Machine-learning estimates, not calculations

P-3m1 BaMg2Bi2(10-11) on I4/mcm BaTe2(100) by ML-estimated r2SCAN+rVV10 → work of separation 0.51 J/m²
Te(10-10) on CuGaS2(110) by ML-estimated r2SCAN+rVV10 → work of separation 0.25 J/m²
IrO2(101) on BaCO3(100) by ML-estimated r2SCAN+rVV10 (remark: this method failed a lab check: work of separation) → work of separation 1.23 J/m²
SrAg5(10-10) on NdSb(100) by ML-estimated r2SCAN+rVV10 → work of separation 1.2 J/m²
Fm-3m Rh2P(100) on Fd-3m CoAl2O4(100) by ML-estimated r2SCAN+rVV10 (remark: this method failed a lab check: work of separation) → work of separation 2.15 J/m²
ScAuSn(110) on Er2O2Se(01-11) by ML-estimated r2SCAN+rVV10 → work of separation 1.19 J/m²
Sc4C3(110) on SrF2(111) by ML-estimated r2SCAN+rVV10 → work of separation 1 J/m²
Hf(0001) bonded to Ni2Si(210) by ML-estimated r2SCAN+rVV10 (remark: this method has passed no lab check, and failed one on pairs that react) → work of separation 4.38 J/m²
Ti9Se2(100) on Al(100) by ML-estimated r2SCAN+rVV10 → work of separation 3.51 J/m²
RuB2(001) on SrCaSi(001) by ML-estimated r2SCAN+rVV10 (remark: this method failed a lab check: work of separation) → work of separation 2.38 J/m²
Fm-3m Ir2P(110) on Fm-3m Co2FeAl(110) by ML-estimated r2SCAN+rVV10 → work of separation 4.94 J/m²
YMg(100) on Cu2CdGeSe4(001) by ML-estimated r2SCAN+rVV10 (remark: this method failed a lab check: work of separation) → work of separation 3.17 J/m²